a-SiO₂/a-HfO₂ (oxide layer: 75% Al + 25% Sn) by ML-r2SCAN meta-GGA (remark: a learned potential made the glass; this method failed a lab check; the HfO2 is largely crystalline) => threshold shift 0.088 V
amorphous SiO2/HfO2 with an oxide layer of 75% Ce and 25% Li by ML-r2SCAN meta-GGA (remark: a learned potential made the glass; this method failed a lab check; the HfO2 is largely crystalline) => threshold shift -0.605 V
a-SiO₂/a-HfO₂ (oxide layer: 50% Ce + 50% Ta) by ML-r2SCAN meta-GGA (remark: a learned potential made the glass; this method failed a lab check; the HfO2 is largely crystalline) => threshold shift -0.438 V
a-SiO₂/CsO_x/a-HfO₂ (3.6×10¹⁴ Cs atoms/cm² in the interlayer) by ML-r2SCAN meta-GGA (remark: a learned potential made the glass; this method failed a lab check; the HfO2 is largely crystalline) => threshold shift -2.185 V
a-SiO₂/a-HfO₂ (oxide layer: 50% Ag + 50% V) by ML-r2SCAN meta-GGA (remark: a learned potential made the glass; this method failed a lab check; the HfO2 is largely crystalline) => threshold shift -0.616 V
a-SiO₂/a-HfO₂ (oxide layer: 50% Ca + 50% Zr) by ML-r2SCAN meta-GGA (remark: a learned potential made the glass; this method failed a lab check; the HfO2 is largely crystalline) => threshold shift -0.494 V
a-SiO₂/a-HfO₂ (oxide layer: 75% Th + 25% In) by ML-r2SCAN meta-GGA (remark: a learned potential made the glass; this method failed a lab check; the HfO2 is largely crystalline) => threshold shift -0.303 V
a-SiO₂/a-HfO₂ (oxide layer: 75% W + 25% Ho) by ML-r2SCAN meta-GGA (remark: a learned potential made the glass; this method failed a lab check; the HfO2 is largely crystalline) => threshold shift -0.181 V
amorphous SiO2/HfO2 with an oxide layer of 50% Dy and 50% Pa by ML-r2SCAN meta-GGA (remark: a learned potential made the glass; this method failed a lab check; the HfO2 is largely crystalline) => threshold shift -0.183 V
a-SiO₂/GdO_x/a-HfO₂ (3.6×10¹⁴ Gd atoms/cm² in the interlayer) by ML-r2SCAN meta-GGA (remark: a learned potential made the glass; this method failed a lab check; the HfO2 is largely crystalline) => threshold shift -0.446 V
a-SiO₂/a-HfO₂ (oxide layer: 50% Nb + 50% Ga) by ML-r2SCAN meta-GGA (remark: a learned potential made the glass; this method failed a lab check; the HfO2 is largely crystalline) => threshold shift -0.001 V
a-SiO₂/a-HfO₂ (oxide layer: 50% Ba + 50% U) by ML-r2SCAN meta-GGA (remark: a learned potential made the glass; this method failed a lab check; the HfO2 is largely crystalline) => threshold shift -0.599 V
a-SiO₂/a-HfO₂ (oxide layer: 75% Ca + 25% Ba) by ML-r2SCAN meta-GGA (remark: a learned potential made the glass; this method failed a lab check; the HfO2 is largely crystalline) => threshold shift -1.045 V
amorphous SiO₂/HfO₂ stack with a layer of tin oxide by ML-r2SCAN meta-GGA (remark: a learned potential made the glass; this method failed a lab check; the HfO2 is largely crystalline) => threshold shift -0.016 V
a-SiO₂/a-HfO₂ (oxide layer: 75% Zr + 25% Y) by ML-r2SCAN meta-GGA (remark: a learned potential made the glass; this method failed a lab check; the HfO2 is largely crystalline) => threshold shift -0.152 V
a-SiO₂/a-HfO₂ (oxide layer: 75% V + 25% Dy) by ML-r2SCAN meta-GGA (remark: a learned potential made the glass; this method failed a lab check; the HfO2 is largely crystalline) => threshold shift -0.215 V
a-SiO₂/a-HfO₂ (oxide layer: 75% Eu + 25% Ce) by ML-r2SCAN meta-GGA (remark: a learned potential made the glass; this method failed a lab check; the HfO2 is largely crystalline) => threshold shift -0.434 V
a-SiO₂/a-HfO₂ (oxide layer: 50% Gd + 50% Sr) by ML-r2SCAN meta-GGA (remark: a learned potential made the glass; this method failed a lab check; the HfO2 is largely crystalline) => threshold shift -0.859 V
a-SiO₂/a-HfO₂ (oxide layer: 75% Po + 25% Zr) by ML-r2SCAN meta-GGA (remark: a learned potential made the glass; this method failed a lab check; the HfO2 is largely crystalline) => threshold shift -0.782 V
amorphous SiO2/HfO2 with an oxide layer of 75% V and 25% Gd by ML-r2SCAN meta-GGA (remark: a learned potential made the glass; this method failed a lab check; the HfO2 is largely crystalline) => threshold shift -0.240 V
a-SiO₂/a-HfO₂ (oxide layer: 75% Sr + 25% In) by ML-r2SCAN meta-GGA (remark: a learned potential made the glass; this method failed a lab check; the HfO2 is largely crystalline) => threshold shift -0.985 V
a-SiO₂/a-HfO₂ (oxide layer: 75% Cs + 25% Al) by ML-r2SCAN meta-GGA (remark: a learned potential made the glass; this method failed a lab check; the HfO2 is largely crystalline) => threshold shift -1.750 V
a-SiO₂/a-HfO₂ (oxide layer: 75% Ac + 25% Y) by ML-r2SCAN meta-GGA (remark: a learned potential made the glass; this method failed a lab check; the HfO2 is largely crystalline) => threshold shift -0.562 V
a-SiO₂/a-HfO₂ (oxide layer: 75% Ti + 25% Sr) by ML-r2SCAN meta-GGA (remark: a learned potential made the glass; this method failed a lab check; the HfO2 is largely crystalline) => threshold shift -0.395 V
amorphous SiO2/HfO2 with an oxide layer of 50% Sr and 50% Pa by ML-r2SCAN meta-GGA (remark: a learned potential made the glass; this method failed a lab check; the HfO2 is largely crystalline) => threshold shift -0.555 V
a-SiO₂/a-HfO₂ (oxide layer: 50% B + 50% Nd) by ML-r2SCAN meta-GGA (remark: a learned potential made the glass; this method failed a lab check; the HfO2 is largely crystalline) => threshold shift -0.398 V
amorphous SiO2/HfO2 with an oxide layer of 75% Li and 25% Ac by ML-r2SCAN meta-GGA (remark: a learned potential made the glass; this method failed a lab check; the HfO2 is largely crystalline) => threshold shift -0.837 V
a-SiO₂/a-HfO₂ (oxide layer: 75% La + 25% P) by ML-r2SCAN meta-GGA (remark: a learned potential made the glass; this method failed a lab check; the HfO2 is largely crystalline) => threshold shift -0.558 V
a-SiO₂/a-HfO₂ (oxide layer: 50% Al + 50% Pr) by ML-r2SCAN meta-GGA (remark: a learned potential made the glass; this method failed a lab check; the HfO2 is largely crystalline) => threshold shift -0.328 V
a-SiO₂/a-HfO₂ (oxide layer: 75% Ta + 25% Tc) by ML-r2SCAN meta-GGA (remark: a learned potential made the glass; this method failed a lab check; the HfO2 is largely crystalline) => threshold shift -0.316 V
a-SiO₂/a-HfO₂ (oxide layer: 75% Sn + 25% La) by ML-r2SCAN meta-GGA (remark: a learned potential made the glass; this method failed a lab check; the HfO2 is largely crystalline) => threshold shift -0.196 V
a-SiO₂/a-HfO₂ (oxide layer: 50% U + 50% Zr) by ML-r2SCAN meta-GGA (remark: a learned potential made the glass; this method failed a lab check; the HfO2 is largely crystalline) => threshold shift -0.174 V